To the reader: each result here is what a machine-learned model estimates the named functional would give, not a calculation or measurement. Some random noise has been added.

Checked the ML-predicted HSE06 cumulative binding energy for a complex of one vacancy and one Sb and one B on adjoining lattice sites in Si (Fd-3m) (remark: all defects neutral) and got 2.5 eV.
We report the ML-predicted HSE06 neutral-pair binding energy (positive when the pair is more stable than its separate neutral parts) for one Br atom in place of a host S atom directly beside a single Br atom replacing S in bulk 2H-WS2 as 0.4 eV.
For Mo(110) bonded to SrO-ended cubic perovskite-type SrTiO3(001) with 13.2 F atoms per square nanometre in between (remark: this method failed a lab check: a work of adhesion's change between two substrates), the work of separation at the ML-predicted r2SCAN+rVV10 level of theory is 1.1 J/m2.
According to ML-predicted r2SCAN, the dopant segregation energy (best interface site relative to the semiconductor interior, negative if the interface is preferred) for an extra Li atom between lattice sites at an interface site in the Hf3Si2/Si(111) stack (remark: an idealized interface) equals -0.2 eV.
Applied to one C atom in an interstitial position located at the Si(110)/WGe2 boundary (remark: an idealized interface), ML-predicted r2SCAN gives the dopant segregation energy (positive if the dopant prefers the semiconductor interior to every interface site) as about -1.5 eV.
Within ML-predicted HSE06, the pair binding strength (energy by which the neutral pair lies below its separate neutral constituents) for SiGe (F-43m) containing one S atom in an interstitial position and the P_Ge substitutional defect as nearest neighbours comes to about 0.9 eV.
The ML-predicted r2SCAN functional places the relaxed adhesion energy (work per area to split the interface, minimized over which surface keeps the impurity) for a film of La(111) on CrB-type VB(101) with S at an areal density of 5.9 nm^-2 at the interface (remark: not checked against measurements) at 1.67 J/m².
Within the ML-predicted HSE06 approximation, the binding energy (neutral pair relative to its separate neutral parts, positive if bound) for Ge containing Hf at an interstitial site and the Pd-on-Ge substitution as nearest neighbours takes the value 2.08 eV.
Here the segregation energy (minimum dopant energy over interface sites minus its energy within the semiconductor) for interstitial Nb at the interface between Pt3Si and SiGe(110) (remark: an idealized interface) is given by ML-predicted r2SCAN as -1.93 eV.
Going by ML-predicted HSE06, the defect-defect binding energy for Pt at an interstitial site adjacent to interstitial Mn in Al2O3 (C2/m) (remark: all defects neutral) should be 1.82 eV.
Result for CuZn(110)/TaN(001) (rock salt structure) with 10.4 atoms of Mg per square nanometre between film and substrate (remark: this method has passed no lab check, and failed one on pairs that react), ML-predicted r2SCAN+rVV10 level, work of adhesion (energy per area to part the interface into relaxed surfaces, leaving the impurity where the energy is lower): 2.4 J/m².
The predicted relaxed film-substrate work of separation for a layer of Ni(111) on a substrate of ZrO2(111) (baddeleyite structure) with 0.60 ML of C sandwiched between them (remark: not checked against measurements), using ML-predicted r2SCAN, is 0.4 J/m2.
ML-predicted HSE06 predicts the pair binding energy for a single W interstitial adjacent to one Mn atom in place of a host Si atom in Si (Fd-3m) (remark: all defects neutral) to be about 2.5 eV.
The entry for a pair of adjacent defects in bixbyite In2O3 comprising Sn at a site normally held by In and an interstitial Ni atom records the ML-predicted HSE06 binding energy (cost of moving the two defects far apart, all species neutral) as 0.0 eV.
For the Li interstitial located at the SiGe(110)/YSi boundary (remark: an idealized interface), ML-predicted r2SCAN gives the interfacial dopant segregation energy as -0.37 eV.
